Approximate values from a learned model for real and hypothetical materials.

SrMg2Ti2O7(100) slab (Imm2), from the bulk band edges; ML-HSE06; ionization energy: 6.01 eV
germanium(IV) sulfate (Ge(SO4)2) (C2/m), 300 K; ML-r²SCAN+rVV10; κ_L (isotopically pure): 4.2 W/m-K
amorphous Fe80P9B11; ML-r²SCAN (remark: a learned potential made the glass; the modulus is about 15% above a fully relaxed glass's); E: 156 GPa
Bi4V2O11 (P-1), hydrogen in an interstitial position; ML-HSE06 (remark: further charges may be stable); trap level E_t − E_v (+/0): 2.12 eV